Rough figures, taken from calculations and perturbed at random

We ran approximate HSE06 on a complex of N at an O site and a H_i interstitial in monoclinic HfO2 and found that its ε(+2/0) measured down from the conduction band edge is 4.36 eV.
We ran approximate HSE06 on Ge in interstitial configuration in charge state 0 in θ-Al2O3 and found that its migration energy (along [0 1 0]) is 0.14 eV.